Output of a DFT surrogate for possibly hypothetical materials:

Within ML-DFT-HSE06, a (0001)-oriented surface of trigonal Ge1 O6 Si2 in P3_221, trigonal (from the bulk band edges) is found to have an ionization potential of 10.29 eV.
Within ML-r2SCAN+rVV10, a (100)-oriented surface of orthorhombic potassium calcium bromide in Pnma, orthorhombic (from the bulk band edges) is found to have an ionization potential of 7.59 eV.
Within ML-DFT-r2SCAN, a (101)-oriented surface of monoclinic indium aluminum selenide (In4Al2Se9) in P2_1/c, monoclinic (from the bulk band edges) is found to have an ionization potential of 6.07 eV.
A (001)-oriented surface of orthorhombic calcium strontium oxide (Ca3Sr4O7) in Immm, orthorhombic (from the bulk band edges) was studied in ML-DFT-r2SCAN, where its ionization potential equals 3.86 eV.
Within ML-DFT-HSE06, a (001)-oriented surface of monoclinic As2 Na3 O17 Te2 V2 in P2_1, monoclinic (from the bulk band edges) is found to have an ionization potential of 7.54 eV.
A (20-21)-oriented surface of hexagonal As4 Br1 Cs1 O6 in P6/mmm, hexagonal (from the bulk band edges) was studied in ML-DFT-r2SCAN, where its ionization potential equals 5.99 eV.
A (110)-oriented surface of cubic zirconia in Fm-3m, cubic (from the bulk band edges) was studied in ML-DFT-r2SCAN, where its ionization potential equals 5.93 eV.
Within ML-DFT-HSE06, a (310)-oriented surface of orthorhombic C11H16O3 in C222_1, orthorhombic (from the bulk band edges) is found to have an ionization potential of 6.34 eV.
Within ML-DFT-r2SCAN, a (120)-oriented surface of orthorhombic cesium barium fluoride (CsBaF3) in Pnma, orthorhombic (from the bulk band edges) is found to have an ionization potential of 6.77 eV.
Within ML-DFT-HSE06, a (001)-oriented surface of triclinic F12 Sb2 Sr1 in P-1, triclinic (from the bulk band edges) is found to have an ionization potential of 12.06 eV.
A (10-1)-oriented surface of monoclinic yttrium carbodiimide in C2/m, monoclinic (from the bulk band edges) was studied in ML-DFT-HSE06, where its ionization potential equals 6.39 eV.
The (100) surface of SmScS3 in Pnma (from the bulk band edges) was studied in ML-DFT-r2SCAN (remark: 4f levels left out), where its ionization potential equals 6.17 eV.